Surrogate-model predictions

| Compound | Theory | Remark | Work of separation (WoS) [J m-2] |
|---|---|---|---|
| Fd-3m ScNi2(111) on Pm-3m Ti3AlN(111) | estimated r2SCAN+rVV10 | - | 4.65 |
| F-43m ZrCoBi(110) on Aea2 Si2CN4(100) | estimated r2SCAN+rVV10 | - | 1.44 |
| Fm-3m Ca(111) on C2/m Y2Si2O7(110) | estimated r2SCAN+rVV10 | this method failed a lab check: work of separation | 1.1 |
| Pm-3m PrHg(100) on Fd-3m MgIn2S4(100) | estimated r2SCAN+rVV10 | this method failed a lab check: work of separation | 3 |
| HfRu(110) on AlGaN2(100) [wurtzite (11-20)] | estimated r2SCAN+rVV10 | this method failed a lab check: work of separation | 2.81 |
| cubic La2O3(110) on Li2S(110) | estimated r2SCAN+rVV10 | - | 1.14 |
| LaGa2(10-11) on AgInS2(110) | estimated r2SCAN+rVV10 | this method failed a lab check: work of separation | 1.45 |
| Ru(10-10) on CsCl(100) | estimated r2SCAN+rVV10 | this method failed a lab check: work of separation | 0.86 |
| Pm-3m VIr3(111) on Fm-3m SrF2(111) | estimated r2SCAN+rVV10 | this method failed a lab check: work of separation | 0.66 |
| CuS(0001) on La2GeI2(0001) | estimated r2SCAN+rVV10 | this method failed a lab check: work of separation | 0.32 |
| Cu3Sn(100) on La2Pd2O5(110) | estimated r2SCAN+rVV10 | this method failed a lab check: work of separation | 1.34 |
| Pm-3n Mo3Ge(100) on I41/amd YSi2(001) | estimated r2SCAN+rVV10 | - | 3.46 |